Machine-learning estimates, not calculations

[ML-predicted r²SCAN+rVV10] SnSe(100) [Pnma] grown on CaAgAs(10-10): work of separation = 0.9 J/m^2
[ML-predicted r²SCAN+rVV10] K(110) coating on Ni2Si(210) (Co2Si type) (remark: this method has passed no lab check, and failed one on pairs that react): work of separation = 1.25 J/m^2